Estimates, from a fitted model

For each compound: ML-estimated elastic modulus [GPa]; ML-estimated atomic volume [Å^3]; ML-estimated Debye temperature θ_D [K]
Ba0.04Eu0.96: 19.3 47.7 117
Nb2CN: 458 10.78 651
Rb2Zn3Sn2Se8: 32.1 29.5 175
Ti2N2O: 241 11.14 628
Ge12H7Br2N [P21, monoclinic]: 32.4 19.09 218
GaPH9N3: 23.4 10.55 339
Tm2Ni15B9 [Cmce]: 254 9.99 485
ZrGe: 192 18.64 416
Ti0.9W0.1C: 480 10.42 845
Ti5.061Ge2.277Si0.2Al0.462: 202 16.20 462
GaV2C: 279 11.96 592
Ti0.8V0.2C: 471 10.19 907
Au2Ca4O7: 133 13.41 369
DyB2O2: 216 10.96 510
Pd2AlY2: 93 20.8 250
TlK5S4: 23.3 30.8 189
HfSbRh: 179 20.0 297
Fe4NaAs12 [Im-3, cubic]: 170 16.91 393
Ti0.52V0.48C: 479 9.74 910
Ti3Si0.4Ge0.6C2: 317 12.15 728
C3Fe2Ho2: 174 13.22 386
Ti0.8Mo0.2C: 487 10.31 881
HfZrMoNbC4: 443 11.66 658
TiGe: 196 16.14 473
NGa2: 152 14.16 402
Al2CuFe2O7: 217 9.92 630
SmRbSeCl2O3: 29.5 23.0 198
Ti0.87W0.13C: 486 10.37 826
Hf0.93Nb0.07B2: 538 9.88 709
TaNbVMnErC5: 362 11.12 566
Fe3AlN: 327 10.35 583
InTiZr4N4: 267 13.67 484